Learned estimates of DFT results for known or invented materials (not first-principles results)

With ML-r2SCAN meta-GGA, we obtain for the (010) surface of Mg₂BeTe₃ [Cc, monoclinic] an ionization potential of 5.90 eV.